Surrogate-model predictions

Crystal & Space group & Case & Theory & Remark & Result \\
\hline
rutile SnO2 & - & complex of a Hf_Sn substitution and hafnium substituting for tin & ML-HSE06 & shallow levels aren't counted & energy of the +1/0 transition above the valence band top 0.33 eV \\
cubic Y2O3 & - & Li_Y-V_Y pair & estimated HSE06 & shallow levels aren't counted & -2/-3 level relative to the VBM 2.39 eV \\
4H-SiC & P63mc & In on Si's site next to interstitial Fe & ML-estimated HSE06 & shallow levels aren't counted & E(+1/0) − E_VBM 0.96 eV \\
α-Al2O3 & - & Ca in place of one Al atom paired with interstitial Cr & ML-HSE06 & shallow levels aren't counted & transition level above valence band (-1/-2) 7.82 eV \\
2H-WS2 & P63/mmc & Si-on-W substitution and a single Be atom replacing W on neighbouring sites & surrogate HSE06 & shallow levels aren't counted & E(-1/-2) − E_VBM 0.57 eV \\
wurtzite AlN & - & Ca on the Al sublattice in the first coordination shell of an interstitial N atom & ML-predicted HSE06 & shallow levels aren't counted & location of ε(-2/-4) above the valence band edge 5.32 eV \\
quartz (SiO2) & P3221 & first-neighbour pair formed by a single Ga atom replacing O and one Li atom in place of a host Si atom & estimated HSE06 & shallow levels aren't counted & (0/-1) level measured from the valence band maximum 4.47 eV \\
A-type La2O3 & - & Cl_O-H_i pair & ML-estimated HSE06 & shallow levels aren't counted & +2/0 thermodynamic level (from VBM) 3.25 eV \\
zircon (ZrSiO4) & - & Nb_Si-Zr_Si complex & surrogate HSE06 & shallow levels aren't counted & +1/0 thermodynamic level (from VBM) 4.52 eV \\
quartz-type GeO2 & - & V_Ge-C_i complex & surrogate HSE06 & shallow levels aren't counted & transition level above valence band (0/-2) 4.21 eV \\
diamond cubic Si & Fd-3m & substitutional Be on the Si sublattice beside B in place of one Si atom & surrogate HSE06 & shallow levels aren't counted & position of the -1/-2 level above the VBM 0.37 eV \\
diamond (C) & - & Ge replacing a C atom paired with a Li_i interstitial & surrogate HSE06 & shallow levels aren't counted & 0/-1 level relative to the VBM 4.25 eV \\
wurtzite ZnO & P63mc & P-on-O substitution and substitutional F on the O site on neighbouring sites & surrogate HSE06 & shallow levels aren't counted & transition level above valence band (+1/0) 1.04 eV \\
bixbyite In2O3 & Ia-3 & substitutional Ge on the In sublattice next to a Cr_i interstitial & estimated HSE06 & shallow levels aren't counted & transition level for +3/+2 relative to the VBM 1.84 eV \\
monoclinic ZrO2 & P21/c & Zn_Zr substitution next to an extra, interstitial H atom & surrogate HSE06 & shallow levels aren't counted & ε(-1/-3) − E_V 4.59 eV \\
fluorite CaF2 & - & Hf_Ca-H_i complex & ML-estimated HSE06 & shallow levels aren't counted & thermodynamic 0/-1 level above the valence band 8.71 eV \\